Estimates, from a fitted model

For each compound: ML-estimated band-gap energy [eV]; ML-estimated thermal conductivity [W/(m K)]; ML-estimated modulus of rigidity [GPa]
Ge₀.₉₉Sn₀.₀₁S: 1.58, 1.84, 22.0
B₁.₉₅La₀.₀₅O₃: 6.11, 7.6, 41.8
Ba2Ni2BrF7: 4.38, 1.57, 27.5
K₆Nb₁.₁Ta₂.₉S₂₂: 1.94, 0.99, 10.7
Ba₂V₃.₉Al₀.₁Te₃O₁₈: 2.58, 1.39, 25.8
AlAs₀.₁₁Sb₀.₈₉: 1.60, 18.8, 31.8
Ba₆Sc₈Cd₄Te₃Se₁₉: 1.63, 0.83, 26.2
Rb₀.₅GePd₀.₂₆₂₅Pb₁.₄₈₇₅Se₄: 1.20, 0.402, 12.0
Cc Li₂Al₂SnS₆: 3.32, 2.04, 18.5
InAlS2Se: 2.72, 1.28, 17.9
Al4O17PdPr2Te2: 2.52, 3.30, 67
EuSbO2I: 1.77, 1.42, 22.8
Yb2Mo5O13: 0.82, 4.64, 71
FeI0.45Cl2.55: 2.13, 1.54, 9.8
ordered BaTe₀.₈Se₀.₂: 3.09, 2.98, 19.2
Ag₀.₉₄H₀.₀₆FeO₂: 1.82, 3.73, 37.6
HgMgGa₄Se₈: 2.17, 1.06, 20.7
Sr₃Hf₃B₂N₈: 2.60, 3.84, 61
Na₁₃In₂Ga₃Te₁₄: 1.84, 0.68, 8.3
PbCl₃Br: 2.53, 0.53, 5.9
RbPbCO₃F: 4.30, 0.89, 17.0
Ga1.89Al0.11O3: 5.06, 7.9, 82
Pnma Sb₂Se₂.₃S₀.₇: 1.23, 0.89, 14.6
Sn₃VSe₅F: 0.78, 0.69, 17.9